Machine-learning estimates, not calculations

ML-estimated HSE06 gives the Al_Cd-F_Te pair in zinc-blende CdTe (remark: shallow levels aren't counted) a transition level above valence band (+2/0) of 1.12 eV. estimated HSE06 predicts that a nearest-neighbor pair of interstitial C and substitutional Ag on the Zn sublattice in wurtzite ZnO (remark: shallow levels aren't counted) has a ε(0/-1) above the valence band maximum of 2.43 eV. ML-HSE06 gives Lu on the Ga site beside B substituting for Zn in crystalline InGaZnO4, with Ga and Zn ordered in rows (remark: shallow levels aren't counted) a +2/+1 thermodynamic level (from VBM) of 0.03 eV. ML-predicted HSE06 gives the Ca-on-Si substitution immediately neighbouring substitutional F on the O site in α-quartz SiO2 (remark: shallow levels aren't counted) a +2/+1 level relative to the VBM of 0.45 eV.